Machine-learned estimates follow: all values approximate what the named method would give, and none is a calculation or measurement. Some random noise has been added.

In the case of interstitial Zn added to a vacancy whose nearest neighbours include four Be in Ge (remark: all defects neutral), the interstitial-to-cluster binding energy from ML-HSE06 is about 2.7 eV.
Based on ML-HSE06, the sequential binding energy (energy with which the preformed neutral cluster holds one further neutral interstitial) for germanium containing a single Al interstitial attached to a monovacancy with four P substituted in its first shell is estimated at 4.17 eV.
With exchange and correlation described by ML-HSE06, the association energy (energy released on pairing, with all species neutral) for the nearest-neighbour pair of one W atom in an interstitial position and Be substituting for Si in Si is 2.2 eV.
In this work, the binding energy for a pair of adjacent defects in Ge (Fd-3m) comprising a single Cl interstitial and a single W interstitial (remark: all defects neutral) at the ML-HSE06 level is about 0.3 eV.
Within the ML-HSE06 approximation, the pair binding strength (energy by which the neutral pair lies below its separate neutral constituents) for an interstitial Mo atom paired with the Sr_Ge substitutional defect at nearest-neighbour distance in Ge (Fd-3m) takes the value 2.26 eV.
In the case of a single Br atom replacing Ge with Be occupying one Ge site as its nearest neighbour in SiGe, the binding energy (energy released when two neutral defects form a neutral pair) from ML-HSE06 is about 1.85 eV.
ML-HSE06 binding energy (drop in energy from two distant neutral defects to one neutral pair) for the nearest-neighbour configuration of interstitial Na and a single vacancy in silicon: about 2.4 eV.
